Values estimated by a neural network for real and hypothetical materials (not simulated directly)

| compound | space group | system | functional | remark | result |
|---|---|---|---|---|---|
| RaLa2Te4 | Cmcm | (011) surface, from the bulk band edges | ML-HSE | - | E_vac − E_VBM 5.82 eV |
| Na in Ti at 550 K | - | - | ML-r²SCAN | - | Gibbs free energy of grain boundary segregation -0.27 eV |
| (0 2 1) orthorhombic BiCa₂O₆P surface | Cmcm | from the bulk band edges | ML-HSE | - | E_vac − E_VBM 6.26 eV |
| orthorhombic Li₂MnNiO₄ | Pmn2₁ | - | ML-HSE | - | high-frequency dielectric constant 4.20 |
| trigonal AcO₆Sr₂U | P-3m1 | - | ML-r2SCAN and HSE06 | - | static dielectric constant κ 18.3 |
| film of monoclinic Co₂Al₉(101) on cubic RbBr(100) | - | - | ML-r2SCAN+rVV10 | this method failed a lab check | ideal work of separation 0.40 J/m2 |
| monoclinic Pd₂Se₃Ta | P2₁/m | - | ML-r2SCAN+rVV10 | - | bulk modulus B 41.0 GPa |
| hexagonal Bi₂CsF₇ | P6₃ | - | ML-r2SCAN and r2SCAN+rVV10 | - | static dielectric constant κ 17.0 |
| monoclinic AuF₇P | C2 | - | ML-r2SCAN+rVV10 | - | hole effective mass m_p* 9.2 mₑ |
| (3 1 1) cubic Hf₆Mg₂₃ surface | Fm-3m | - | ML-r²SCAN | - | WF 3.65 eV |
| monoclinic La₂PuRb₃S₆ | C2/m | - | ML-r2SCAN+rVV10 | - | CBM effective mass 21.2 mₑ |
| amorphous Ge8Si12Sb6Se57S17 | - | - | ML-HSE | a learned potential made the glass | estimated E_g excluding tail states 2.49 eV |
| rhombohedral Mo₅O₉ | R-3m | - | ML-r2SCAN+U, with HSE06's ε∞ | - | static dielectric constant κ 14.6 |
| columbite magnesium metaniobate | - | Cl_O | ML-HSE | further charges may be stable | (-1/0) acceptor level above the valence band 4.16 eV |
| film of RhSi on CdS(0001) | - | - | ML-r²SCAN | - | interface energy E_int 1.40 J/m2 |
| triclinic CsK₃O₅Te | P-1 | - | ML-r²SCAN | - | hole effective mass m_p* 17.6 mₑ |
| orthorhombic BeHgS₂ | Pmc2₁ | vacancy-mediated Be self-diffusion, ion charge: 2, path: the easiest | ML-HSE06 on a learned potential's paths | - | diffusion energy barrier 1.34 eV |
| amorphous Si₄₂N₂₄C₂₁H₁₃ (2.811 g/cm3) | - | - | ML-r2SCAN+rVV10 | a learned potential made the glass | E 255 GPa |
| amorphous 34.5Al₂O₃–38ZrO₂–21.1PbO–6.3Ta₂O₅ (mol%) | - | - | ML-r2SCAN+rVV10 | a learned potential made the glass | mass density (ρ) 5.37 g/cm3 |
| orthorhombic CuO₃ScSr | Cmcm | La_Sr, under the most favorable growth conditions for the defect | ML-r2SCAN with HSE06 band edges | further charges may be stable | defect formation energy with E_F halfway between the VBM and CBM 1.10 eV |
| Ba6Si2Bi | Immm | (105) surface | ML-r2SCAN+rVV10 | - | surface energy σ 0.50 J/m2 |
| ZrO₂/Be₃Tl interface, interfacial oxygen 4.5 nm⁻² | - | - | ML-r²SCAN | a learned potential made the glass; this method failed a lab check | eWF 3.65 eV |
| (0 0 1) tetragonal AgGa₅Ti₄ surface | P4/mmm | - | ML-r²SCAN | - | surface energy σ 1.16 J/m2 |
| amorphous Si38B34Ba28 oxide | - | - | ML-r²SCAN | a learned potential made the glass | static dielectric constant 7.5 |
| Gd7C7BrCl3 | Pm | - | ML-r²SCAN | - | bulk modulus B 54 GPa |
| orthorhombic BaS₂Zn | Pmc2₁ | - | ML-r2SCAN and r2SCAN+rVV10 | - | static dielectric constant κ 12.5 |
| Nb(110)/layered boron nitride-structured BN(0001) interface | - | - | ML-r2SCAN+rVV10 with HSE06 band edges | - | n-type Schottky barrier height 2.60 eV |
| RhPb on amorphous HfO2 | - | - | ML-r²SCAN | a learned potential made the glass | unrelaxed work of adhesion 0.23 J/m2 |
| tetragonal CaInNSr₂ | P4/mmm | - | ML-r²SCAN | - | E_form -0.65 eV atom⁻¹ |
| ZrTeS bilayer | - | - | ML-r2SCAN+rVV10 | this method failed a lab check | W_sep 0.283 J/m2 |
| orthorhombic diyttrium tritelluride | Fddd | Y diffusing interstitially, ion charge: 3, path: the easiest | ML-HSE06 on a learned potential's paths | - | diffusion energy barrier 2.00 eV |
| monoclinic F₆FeGaIn | C2 | - | ML-r2SCAN+U and HSE06 | - | static dielectric constant κ 12.6 |